Rough figures, taken from calculations and perturbed at random

bixbyite Y2O3, extra, interstitial hydrogen atom paired with a hydrogen atom at an interstitial site
functional: approximate HSE06
binding energy (positive if they attract) (Fermi level at the host's own trapped hole's level): -0.45 eV

zinc-blende CdTe (space group F-43m), V_Te-V_Te complex
functional: approximate HSE06
pair binding energy (v_Te(0) + v_Te(0) → v_Te–v_Te(0)): 0.48 eV

rutile SnO2 (space group P42/mnm), F on O's site next to a vacancy of O
functional: approximate HSE06
binding energy of the pair in charge state +3: -0.52 eV

monoclinic ZrO2 (space group P21/c), Ge_Zr-Ta_Zr pair
functional: approximate HSE06
remark: some electrons of Ge_Zr–Ta_Zr(-2) may be the host's own
Fermi-level-dependent binding energy at the conduction band's bottom: 0.17 eV